{"formula": "Ca-Cu-Zn-Sn compound Ca2CuZnSn2", "sg": "P3m1", "xc": "ML-DFT (r2SCAN)", "volume dependence of the magnetic moment, ∂ln m/∂ln V": -0.07}
{"formula": "scandium nickel arsenide ScNiAs", "sg": "F-43m", "xc": "ML-DFT (r2SCAN)", "longitudinal sound velocity v_L [km s⁻¹]": 6.13}
{"formula": "ordered SrMg0.5Zn1.5Si3P6", "sg": "I-4", "xc": "ML-r²SCAN, of the electrons alone, at long wavelengths", "refractive index anisotropy (Δn)": 0.069}
{"formula": "W2Ge3Al", "sg": "Cmmm", "xc": "ML-DFT (r2SCAN)", "density of states at the Fermi energy [per eV per atom]": 0.299}